Task: estimate the ML-HSE06+D3 result for CaY$_2$HfSe$_6$ (No. 5).
Answer: density 5.48 g/cm³

Q: What does ML-r2SCAN+D4 give for Li$_9$I$_8$Br$_3$ (No. 119)?
A: The density is 3.47 g/cm³.

Q: What does ML-DFT (r2SCAN) give for CuMn$_2$Te$_2$ (No. 5)?
A: The density is 5.90 g/cm³.

Q: What does ML-DFT (r2SCAN) give for Ba$_3$HfSe$_5$ (No. 130)?
A: The density is 5.59 g/cm³.

Q: What does ML-hybrid DFT (HSE06) give for SrCdTmSbO$_6$ (No. 146)?
A: The density is 7.28 g/cm³.

Task: estimate the ML-rev-vdW-DF2 result for MgMoN$_2$ (No. 194).
Answer: density 6.36 g/cm³

Task: estimate the ML-DFT (r2SCAN) result for TaMnAl3TcB4 (Cmmm).
Answer: density 7.23 g/cm³

Task: estimate the ML-r2SCAN+rVV10 result for La3IrZn3 (C2/m).
Answer: density 7.81 g/cm³